Please note that all values here are machine-learned estimates of the indicated method's results, not actual calculations or measurements. Some random noise has been added.

What does ML-estimated HSE06 give for the neutral-pair binding energy (positive when the pair is more stable than its separate neutral parts) of a defect pair in anatase TiO2 with interstitial W next to one Be atom in place of a host Ti atom? 5.0 eV.
We report the ML-estimated HSE06 pair dissociation energy (energy needed to split the neutral pair into isolated neutral defects) for the Ag interstitial in the first coordination shell of an extra Cl atom between lattice sites in In0.5Ga0.5As, with In and Ga in alternate (001) planes (the real alloy is mostly random) as 0.7 eV.
For the binding energy (neutral pair relative to its separate neutral parts, positive if bound) of a pair of adjacent defects in zinc-blende BAs comprising an interstitial Au atom and N at an interstitial site, ML-estimated HSE06 yields 0.94 eV.
Entry for Mo at an interstitial site with the Ce vacancy as its nearest neighbour in CeO2 (Fm-3m): ML-estimated HSE06 neutral complex binding energy = 7.3 eV.
Within ML-estimated HSE06, the neutral-pair binding energy (positive when the pair is more stable than its separate neutral parts) for an extra Pt atom between lattice sites directly beside Se at a site normally held by N in Si3N4 (P63/m) comes to about 1.09 eV.
